Properties predicted by machine learning for materials that may not exist (not simulated directly)

1. Mn in the Pt matrix (T = 750 K): ML-r²SCAN free energy of solute segregation to grain boundaries 0.09 eV
2. Sc in the Cu matrix (T = 700 K): ML-r²SCAN free energy of solute segregation to grain boundaries -0.80 eV
3. Zr in Ni at 850 K: ML-r²SCAN free energy of solute segregation to grain boundaries -1.11 eV
4. Cl in W at 650 K: ML-r²SCAN free energy of solute segregation to grain boundaries -2.80 eV
5. Pt in the W matrix (T = 900 K): ML-r²SCAN free energy of solute segregation to grain boundaries -1.70 eV
6. In in the Al matrix (T = 400 K): ML-r²SCAN free energy of solute segregation to grain boundaries -0.52 eV
7. In in the Co matrix (T = 650 K): ML-r²SCAN free energy of solute segregation to grain boundaries -0.68 eV
8. Ca in the Al matrix (T = 800 K): ML-r²SCAN free energy of solute segregation to grain boundaries -1.06 eV
9. La in W at 600 K: ML-r²SCAN free energy of solute segregation to grain boundaries -2.70 eV
10. O in the Al matrix (T = 800 K): ML-r²SCAN free energy of solute segregation to grain boundaries -0.30 eV
11. In in the Cu matrix (T = 450 K): ML-r²SCAN free energy of solute segregation to grain boundaries -0.57 eV
12. C in Rh at 600 K: ML-r²SCAN free energy of solute segregation to grain boundaries -0.75 eV